These calculated values have been blurred a little, so none is exact.

For crystalline WN on amorphous HfO2 (remark: a learned potential made the glass), approximate r²SCAN gives the work of separation W_sep without relaxation as about 2.9 J/m2.
The approximate r²SCAN result for the work of separation W_sep without relaxation of a-Al2O3 with a crystalline Ta3HfN4 metal gate, interfacial oxygen 7 nm⁻² (remark: a learned potential made the glass) is about 4.19 J/m2.
The value we adopt for the approximate r²SCAN work of separation W_sep without relaxation of a-Al2O3 with a Ba3W metal gate (remark: a learned potential made the glass) is about 2.16 J/m2.
Q: What is the approximate r²SCAN work of separation W_sep without relaxation for crystalline NbZr on amorphous Al2O3 with 7 O/nm² between them (remark: a learned potential made the glass)? A: 1.8 J/m2.
Estimated work of separation W_sep without relaxation for crystalline Ta3WN4 on amorphous HfO2 (remark: a learned potential made the glass) (approximate r²SCAN): 1.59 J/m2.
The work of separation W_sep without relaxation obtained with approximate r²SCAN for a-Al2O3 with a crystalline V3Ag metal gate, interfacial oxygen 7 nm⁻² (remark: a learned potential made the glass) is about 1.29 J/m2.
Turning to a-HfO2 with an Y3Ir metal gate (remark: a learned potential made the glass), the approximate r²SCAN work of separation W_sep without relaxation amounts to 3.7 J/m2.
Approximate r²SCAN | a-ZrO2 with a crystalline Ta3Zr metal gate, interfacial oxygen 2 nm⁻² (remark: a learned potential made the glass) | work of separation W_sep without relaxation | 3.14 J/m2
With approximate r2SCAN+rVV10, the ideal work of separation (unrelaxed) for monolayer MoSSe (Se side down) on WSi2(110) is 0.60 J/m2.
System: crystalline Ta3ZrC4 on amorphous HfO2 with 4.5 O/nm² between them (remark: a learned potential made the glass); functional: approximate r²SCAN; work of separation W_sep without relaxation: 3.12 J/m2.
System: Fe(100)/1L MoSSe (Se side down); functional: approximate r2SCAN+rVV10; ideal work of separation (unrelaxed): 0.6 J/m2.
